Calculated results with some random noise added

approximate HSE06 predicts that the nearest-neighbour pair of Al on the Hf sublattice and the Zr-on-Hf substitution in polar orthorhombic HfO2 (Pca21) has a complex binding energy for total charge -1 of -0.24 eV. approximate HSE06 predicts that a complex of B at a site normally held by Ga and the Ge-on-Ga substitution at nearest-neighbour separation in wurtzite GaN has a charge-neutral pair binding energy of 0.29 eV. approximate HSE06 gives boron replacing a silicon atom paired with bismuth replacing a silicon atom in diamond cubic Si (Fd-3m) a binding energy (attraction positive) for B_Si(-1) + Bi_Si(+1) → B_Si–Bi_Si(0) of 0.71 eV. approximate HSE06 gives As on the Si sublattice with S occupying one O site as its nearest neighbour in α-quartz SiO2 a defect-pair binding energy for As_Si(+1) + S_O(0) → As_Si–S_O(+1) of 0.69 eV. approximate HSE06 predicts that Si replacing an As atom beside substitutional S on the As sublattice in zinc-blende GaAs has a binding energy associated with S_As(+1) + Si_As(-1) → S_As–Si_As(0) of 0.74 eV. approximate HSE06 gives Mg on Si's site next to interstitial O in 4H-SiC a fixed-charge binding energy (q = +1) of 2.56 eV. approximate HSE06 gives the S_O-V_O pair in beta-Ga2O3 (C2/m) a binding energy (positive if they attract) (Fermi level at mid-gap) of 0.56 eV. approximate HSE06 predicts that Ga substituting for Ge in the first coordination shell of the N_O substitutional defect in rutile GeO2 (remark: Ga_Ge–N_O(+4) may not be converged; the host may rearrange around N_O(+4)) has a binding energy (positive if they attract) (Ga_Ge(0) + N_O(+4) → Ga_Ge–N_O(+4)) of 3.64 eV. approximate HSE06 predicts that the Y-on-Zr substitution next to one N atom in place of a host O atom in monoclinic ZrO2 has a binding energy associated with N_O(-1) + Y_Zr(-1) → N_O–Y_Zr(-2) of 0.07 eV. approximate HSE06 gives a complex of the Cl-on-O substitution and the Hf_Al substitutional defect at nearest-neighbour separation in α-Al2O3 an energy lowering upon pairing, Cl_O(+1) + Hf_Al(0) → Cl_O–Hf_Al(+1) of 0.54 eV.